In place of calculations or measurements, all entries below give a machine-learned model's estimate of what the named method would yield. Some random noise has been added.

For a single Ni atom replacing Al directly beside the Br_O substitutional defect in Al2O3 (R-3c), ML-predicted HSE06 gives the pair stabilization energy (energy saved by combining two neutral defects into a neutral complex) as 2.2 eV.
Evaluating the defect binding energy (pair and separate parts all uncharged, positive means bound) for one Ni atom in an interstitial position captured by a vacancy left by a missing Ge atom in quartz-type GeO2 with ML-predicted HSE06 gives 8.1 eV.
In this work, the pair binding energy for a vacancy on the Zn sublattice adjacent to interstitial Cr in wurtzite ZnO (remark: all defects neutral) at the ML-predicted HSE06 level is 7.7 eV.
Result for the 1NN complex of substitutional Bi on the O site with an interstitial Ta atom in rutile SnO2, ML-predicted HSE06 level, complex binding energy (sum of the two neutral formation energies minus that of the neutral pair): about 0.2 eV.
The ML-predicted HSE06 data give the binding energy (drop in energy from two distant neutral defects to one neutral pair) for an interstitial Cr atom with Cl occupying one O site as its nearest neighbour in ZrSiO4 as -0.8 eV.
Using ML-predicted HSE06, we find that the neutral-pair binding energy (positive when the pair is more stable than its separate neutral parts) for a single Zn vacancy as a nearest neighbour of the Sb_O substitutional defect in InGaZnO4 is 5.8 eV.
The pair dissociation energy (energy needed to split the neutral pair into isolated neutral defects) for a single Be atom replacing Al next to a single Al vacancy in zinc-blende AlAs, according to ML-predicted HSE06, is 0.5 eV.
ML-predicted HSE06 predicts the defect-pair binding energy (all species neutral, positive for attraction) for the 1NN complex of Mn substituting for Cd with Ag at an interstitial site in CdTe to be 0.7 eV.
In ML-predicted HSE06, the binding energy (cost of moving the two defects far apart, all species neutral) associated with zinc-blende ZnSe containing Bi occupying one Se site and the Pt_Zn substitutional defect as nearest neighbours is about 2.8 eV.
Density functional theory with ML-predicted HSE06 puts the pairwise binding energy for a defect pair in zircon, ZrSiO4 with Sc at a site normally held by Zr next to Mg on the Si sublattice (remark: all defects neutral) at -0.4 eV.
With the ML-predicted HSE06 functional, the association energy (energy released on pairing, with all species neutral) for substitutional Pt on the Ce site adjacent to As on the O sublattice in CeO2 (Fm-3m) works out to 4.2 eV.
